Estimated by a model fitted to DFT

Q: What does ML-predicted DFT-r2SCAN give for vacancy-assisted diffusion of substitutional barium on zirconium sites in tetragonal ZrO2 (-6 charge state)?
A: The migration barrier is 3.16 eV.

Q: What does estimated DFT-HSE06 give for the complex formed by an interstitial chlorine atom and a substitutional scandium impurity at the silicon site in 3C-SiC [F-43m, No. 216]?
A: The complex binding energy (Sc_Si[−] + Cl_i[+] → (Sc_Si-Cl_i)[0], positive means attraction) is 1.22 eV.

Q: What does ML-predicted DFT-HSE06 give for B on Hf's site next to Sc on Hf's site in monoclinic HfO2 [P21/c]?
A: The complex binding energy (Fermi level at the host's own trapped hole's level, positive means attraction) is 0.79 eV.

Q: What does ML-DFT-HSE06 give for the complex formed by a substitutional scandium impurity at the boron site and a substitutional antimony impurity at the boron site in hexagonal BN (remark: shallow levels aren't counted)?
A: The acceptor level (−/0) above Ev is 4.63 eV.

Task: estimate the surrogate DFT-HSE06 result for the complex formed by an interstitial chlorine atom and silver at a substitutional site in diamond cubic Si (remark: shallow levels aren't counted).
Answer: acceptor level (−/0) above Ev 0.9 eV

Task: estimate the ML-DFT-HSE06 result for the complex formed by a substitutional tantalum impurity at the gallium site and a substitutional phosphorus impurity at the nitrogen site in alpha-GaN.
Answer: complex binding energy (neutral defects, positive means attraction) 0.33 eV

Task: estimate the ML-DFT-HSE06 result for the complex formed by a substitutional calcium impurity at the aluminum site and a substitutional beryllium impurity at the aluminum site in sapphire (Al2O3).
Answer: complex binding energy (Fermi level in the middle of the gap, positive means attraction) -0.29 eV

Task: estimate the ML-predicted DFT-HSE06 result for the complex formed by a substitutional indium impurity at the zinc site and a substitutional germanium impurity at the zinc site in zinc-blende ZnS.
Answer: complex binding energy (Ge_Zn[2+] + In_Zn[+] → (Ge_Zn-In_Zn)[3+], positive means attraction) -0.74 eV